Estimates, from a fitted model

compound | ML-estimated energy gap [eV]
K2ZnO2 is 3.7
Sc3Mg0.5Si0.85Ba0.15Se7 is 1.6
In0.91Ga0.09P is 1.5
Li2CoGe3O8 is 3.4
Ca3PrP3 is 1.1
orthorhombic BaY0.8Ga1.2Te4 (Pnma, #62) is 1.0
Pb0.5Bi0.3Ti0.7Co0.5O3 is 2.3
Ca3Sb0.97Ag0.03N is 1.3
Cs2AgBiI0.09Br5.91 is 2.2
SmTiBrO3 is 3.3
Hg0.85Mn0.15Se is 0.8
Cs2NaTbCl6 is 6.9
K2SeI6 is 1.3
In2Sb3Se7I is 1.4
AgCdInSe3 is 1.5
Na2CdSnSe3.96S0.04 is 2.1